1. a-SiO2/(Ce,Ra)Ox/a-HfO2 (Ce:Ra = 50:50 in the interlayer): ML-DFT (r2SCAN) (remark: a learned potential made the glass; this method failed a lab check; the HfO2 is largely crystalline) ΔVth -0.744 V
2. junction between calcium hafnate and barium stannate, strained to Ba0.5Sr0.5TiO3 (001): an ML model of a dielectric-dependent hybrid + SOC (remark: this method failed a lab check) conduction band offset ΔEc (positive if lower in CaHfO3) -3.40 eV
3. SbCH4Br (Pbca), (011) surface: ML-DFT (r2SCAN) ionisation energy 6.05 eV
4. cubic MgY4O3 (Pm-3m, no. 221): ML-hybrid DFT (HSE06) estimated bandgap 0.00 eV
5. tetragonal Pt2RhCr (P4/mmm, no. 123), migration of the Cr interstitial, path: the easiest: ML-r²SCAN on a learned potential's paths diffusion energy barrier 0.90 eV
6. monolayer Bi2Te3 on NiAl(110): ML-r²SCAN+rVV10 work of separation without relaxation 1.00 J/m²
7. orthorhombic AlMoZr (Cmcm, no. 63): ML-DFT (r2SCAN) elastic shear modulus 70 GPa
8. lanthanum(001)/caesium chloride-type ruthenium monosilicide (110) interface: ML-r²SCAN+rVV10 (remark: this method failed a lab check) reversible work per unit area to separate the interface into two free surfaces 2.94 J/m²